Rough figures, taken from calculations and perturbed at random

Q: What does approximate HSE06 hybrid DFT give for migration of the chlorine interstitial in rutile titanium dioxide (q = -1) (remark: r2SCAN's barrier changed by +0.42 eV from the smaller supercell to the larger, so it may not be converged in the cell's size; In r2SCAN another form that isn't compact lies up to 0.5 eV below the one that the barrier counts from)?
A: The migration barrier (in all three dimensions) is 1.49 eV.